ML estimates.

With ML-r2SCAN with HSE06 band edges, we obtain for a Hf5Sn3/BP (001) stack (remark: this method failed a lab check) an electron barrier of 1.0 eV. With ML-HSE06+SOC, we obtain for the GaSb/InSb0.5625P0.4375 interface on a (001) InAs substrate (remark: this method failed a lab check) a hole barrier from the first layer into the second of 0.2 eV. Calculations on Sr9LaNi14P12N2 (Cm) with ML-r2SCAN, quasi-harmonic to first order yield a mean linear thermal expansion at 300 K by r2SCAN of 13 10⁻⁶/K. Calculations on Al0.33Hf0.29Nb0.23W0.15Ox glass with ML-r2SCAN with HSE06's shift (remark: a learned potential made the glass; this method failed a lab check) yield a predicted Tauc gap of 4.2 eV.